Compound & Method & Remark & Predicted gap with tail states [eV] \\
\hline
amorphous Co60Si40 oxynitride with 7% N & ML-HSE06 & a learned potential made the glass & 4.0 \\